Estimates, from a fitted model

Columns: ML-estimated energy gap [eV]; ML-estimated bulk modulus B [GPa]; ML-estimated modulus of rigidity [gigapascals]; ML-estimated Young's modulus [GPa]
Al₀.₂₁Ga₀.₇₉As 1.69 75 45.2 110
KGa₀.₇In₀.₃Te₂ 1.60 18.9 11.6 29
CeMg3P3 [P63/mmc] 0.91 61 38.2 100
Y₃AlSe₆ [Cmc2₁, No. 36] 2.38 61 26.8 70
BaCdGeSe₄ 2.55 30.3 15.7 40
Co₀.₉₈Zn₀.₀₂Cr₂O₄ 2.82 210 80 210
K₀.₄Li₀.₆GdS₂ 3.48 46.8 28.0 68
Bi₄BrF₀.₂Cl₂.₈O₄ 3.05 52 27.2 67